According to ML-HSE06 with spin–orbit coupling, GaSb/Si0.875Ge0.125 on GaAs(001) (remark: this method failed a lab check) has an E_v(GaSb) - E_v(Si0.875Ge0.125) of 1.08 eV. According to ML-HSE06 with spin–orbit coupling, ZnS0.6875Te0.3125/In0.5625Al0.4375P on Al0.5625Ga0.4375P(001) (remark: this method failed a lab check) has an E_v(ZnS0.6875Te0.3125) - E_v(In0.5625Al0.4375P) of 0.13 eV. According to ML-HSE06 with spin–orbit coupling, GaAs0.6875Sb0.3125/Al0.0625Ga0.9375As0.3125Sb0.6875, pseudomorphic on InP(001) (remark: this method failed a lab check) has an E_v(GaAs0.6875Sb0.3125) - E_v(Al0.0625Ga0.9375As0.3125Sb0.6875) of -0.20 eV. At the ML-HSE06 with spin–orbit coupling level, GaAs0.875P0.125/ZnSe0.8125Te0.1875, pseudomorphic on GaAs(001) (remark: this method failed a lab check) shows an E_v(GaAs0.875P0.125) - E_v(ZnSe0.8125Te0.1875) of 0.50 eV.